ML estimates for known or invented materials:

Calculations on amorphous La21.7Ti16.2Sr4.7O33.3N24.1 with ML-r2SCAN+rVV10 (remark: a learned potential made the glass) yield a modulus of elasticity in tension of 85 GPa.
Calculations on Ni6GeB2 in Immm with ML-DFT-r2SCAN yield a rigidity modulus of 79 GPa.
With ML-DFT-r2SCAN, we obtain for NbSr3P3O in Pnma a high-frequency dielectric constant of 6.40.
With ML-r2SCAN+rVV10 with HSE06 band edges, we obtain for nitrogen at the sulfur position (NS) in MoSeS (molybdenum sulfide selenide) in R3m (remark: further charges may be stable) a (0/-1) CTL above the VBM of 0.14 eV.
With ML-r2SCAN+U, we obtain for the magnesium cobalt oxide Mg5CoO6 in C2/m a rigidity modulus of 124 GPa.
Calculations on the (110) surface of MnPt3Bi8 in P2/m with ML-r2SCAN+rVV10 yield a vacuum work function of 4.35 eV.
With ML-r2SCAN+rVV10 with HSE06 band edges, we obtain for interstitial sulfur (S_{i}) in sodium mercury tin sulfide Na2HgSnS4 in R-3m (remark: further charges may be stable) a (+1/0) CTL above the VBM of 0.71 eV.
Calculations on the technetium iridium nitride Tc9Ir2N4 in R-3m with ML-DFT-r2SCAN yield a plasma frequency of 4.21 eV.
Calculations on amorphous Al15.6Hf15.2Y7.2O56.4N5.6 with ML-r2SCAN+rVV10 (remark: a learned potential made the glass) yield a modulus of elasticity in tension of 143 GPa.
Calculations on the interface between TixSi1−xO2 (x = 0.7) and SiGe with ML-r2SCAN with hybrid band edges (remark: a learned potential made the glass; this method failed a lab check) yield a conduction band offset (Ti0.7Si0.3O2 relative to SiGe) of 0.92 eV.
Calculations on intermetallic Au2Rh6Lu in I-43m with ML-DFT-r2SCAN yield a plasma frequency of 3.86 eV.
With ML-DFT-r2SCAN, we obtain for Al4Mg3C4S in P63/mmc a compression modulus of 132 GPa.
With ML-HSE06 + spin-orbit coupling, we obtain for Si1−xGex (x = 0.9375)/Si0.6875Ge0.1875Sn0.125, (001) orientation, at the in-plane lattice constant of Si0.25Ge0.75 (remark: this method failed a lab check) a ΔEc (Si0.6875Ge0.1875Sn0.125 relative to Si0.0625Ge0.9375) of -0.31 eV.
With ML-HSE06 + spin-orbit coupling, we obtain for In0.25Ga0.75As0.4375P0.5625/AlAs0.5625Sb0.4375 on InP(110) (remark: this method failed a lab check) a ΔEv (In0.25Ga0.75As0.4375P0.5625 relative to AlAs0.5625Sb0.4375) of 0.00 eV.
With ML-DFT-r2SCAN, we obtain for a neutral Zn vacancy in Zn8GaSi in Fd-3m (Zn-rich) a ΔEf of -0.13 eV.
Calculations on amorphous Mg38As32Ta30 oxide with ML-DFT-r2SCAN (remark: a learned potential made the glass) yield an estimated electronic band gap taking tail states into account of 3.72 eV.
With ML-DFT-r2SCAN, we obtain for CoSn/ZrO2 (remark: a learned potential made the glass; this method failed a lab check) an eWF of 4.33 eV.
Calculations on bismuth at the lead position (BiPb) in PbTiO3 (lead titanium oxide) in Pbam with ML-DD-RSH-CAM (remark: further charges may be stable) yield a (+1/0) CTL above the VBM of 3.17 eV.
Calculations on the tin iridium palladium selenide SnIr4PdSe8 in P21/c with ML-r2SCAN+rVV10 yield a rigidity modulus of 56 GPa.
With ML-DFT-r2SCAN, we obtain for Pd2As/Si(111) a specific interfacial energy of -0.36 J/m².
With ML-DFT-r2SCAN, we obtain for Rh6PAl5 in Immm a rigidity modulus of 102 GPa.
Calculations on GaAs/AlAs1−xSbx (x = 0.625), (001) orientation, at the in-plane lattice constant of In0.875Al0.125P with ML-HSE06 + spin-orbit coupling (remark: this method failed a lab check) yield a ΔEv (GaAs relative to AlAs0.375Sb0.625) of -0.03 eV.
With ML-DFT-PBEsol, we obtain for Er3PN2 in Immm a bulk resistivity at room temperature of 38.3 μΩ-cm.
With ML-r2SCAN with HSE06 band edges, we obtain for chromium at the zinc position (CrZn) in Ruddlesden-Popper Zn2K3F7 (remark: further charges may be stable) a (0/-1) CTL above the VBM of 6.38 eV.
Calculations on C6H21Cl3N2 in P21 with ML-DFT-HSE06 yield an estimated bandgap of 6.92 eV.
With ML-r2SCAN+rVV10, we obtain for the TiO2-terminated BaTiO3(001)–CuZn(110) interface (remark: this method failed a lab check) a separation work of 1.09 J/m².
With ML-r2SCAN+rVV10, we obtain for Cd2K2Te2Se in C2/m an effective mass of holes of 0.81 m_e.
Calculations on the CaTiO3(100)–Mo(110) interface with ML-r2SCAN+rVV10 (remark: this method failed a lab check) yield a separation work of 1.95 J/m².
With ML-DFT-r2SCAN, we obtain for the lutetium vanadium sulfide LuV6S8 in P2/m an ε_elec from r2SCAN of 13.3.
Calculations on a Zn2CdTeSe2(112) slab in Imm2 (from the bulk band edges) with ML-r2SCAN+rVV10 yield an ionization potential (IP) of 5.68 eV.
With ML-r2SCAN+rVV10, we obtain for K10Rb5I3F12 in C2/m a formation enthalpy of -2.70 eV per atom.
Calculations on AsCoCuSi2 in I-4m2 with ML-DFT-r2SCAN yield a formation enthalpy of -0.08 eV per atom.